Al2Ca3As4 [C2/c, no. 15], La incorporated on the Ca sublattice, under the most favorable growth conditions for the defect by ML-r²SCAN with HSE06 band edges (remark: further charges may be stable) => defect formation energy at the valence band maximum (q = -1) 2.96 eV
Sb12GeO20 [I23, no. 197], vacant Ge site, under the most favorable growth conditions for the defect by ML-r²SCAN with HSE06 band edges (remark: further charges may be stable) => defect formation energy at the valence band maximum (q = -1) 5.09 eV
AlGaInAs3 [Imm2, no. 44], Mn incorporated on the Ga sublattice, under the most favorable growth conditions for the defect by ML-r²SCAN+rVV10 with HSE06 band edges (remark: further charges may be stable) => defect formation energy at the valence band maximum (q = -1) 1.12 eV
SnHf3Ba4O12 [P-1, no. 2], Mg incorporated on the Ba sublattice, under the most favorable growth conditions for the defect by ML-r²SCAN with HSE06 band edges (remark: further charges may be stable) => defect formation energy at the valence band maximum (q = -1) 6.80 eV
CsSeCN [Pnma], interstitial H, in the growth that favours it most by ML-r²SCAN+rVV10 with HSE06 band edges (remark: further charges may be stable) => defect formation energy at the valence band maximum (q = -1) 4.27 eV
PdSiS3 [C2/m], Bi on Si's site, in the growth that favours it most by ML-r²SCAN+rVV10 with HSE06 band edges (remark: further charges may be stable) => defect formation energy at the valence band maximum (q = -1) 3.35 eV
Ga4SbAs3 [P-43m, no. 215], H interstitial defect, under the most favorable growth conditions for the defect by ML-r²SCAN+rVV10 with HSE06 band edges (remark: further charges may be stable) => defect formation energy at the valence band maximum (q = -1) 2.75 eV
ZnIn2Se3 [R3m], Zn vacancy, in the growth that favours it most by ML-r²SCAN+rVV10 with HSE06 band edges (remark: further charges may be stable) => defect formation energy at the valence band maximum (q = -1) 1.21 eV
CuBS2 [I-42d], Cd on B's site, in the growth that favours it most by ML-r²SCAN with HSE06 band edges (remark: further charges may be stable) => defect formation energy at the valence band maximum (q = -1) 2.95 eV
Li3BTe3 [P21/c, no. 14], O incorporated on the Te sublattice, under the most favorable growth conditions for the defect by ML-r²SCAN with HSE06 band edges (remark: further charges may be stable) => defect formation energy at the valence band maximum (q = -1) 4.23 eV
Sr6SeTe5 [C2/m, no. 12], Li incorporated on the Sr sublattice, under the most favorable growth conditions for the defect by ML-r²SCAN+rVV10 with HSE06 band edges (remark: further charges may be stable) => defect formation energy at the valence band maximum (q = -1) 1.64 eV
ZnTbCsSe3 [Cmcm, no. 63], antisite Zn on the Tb sublattice, under the most favorable growth conditions for the defect by ML-r²SCAN+rVV10 with HSE06 band edges (remark: further charges may be stable) => defect formation energy at the valence band maximum (q = -1) 2.01 eV